Surrogate-model predictions

compound; space group; case; method; remark; result
rock salt MgO; -; Nb(Mg)–H(i) center; ML-predicted HSE06; shallow levels aren't counted; ε(2+/3+) − E_v 2.87 eV
ordered Hf0.5Zr0.5O2; Pc, #7; Ag(Hf)–C(O) center, compositionally ordered alloy; estimated HSE06; shallow levels aren't counted; ε(3+/5+) − E_v 0.95 eV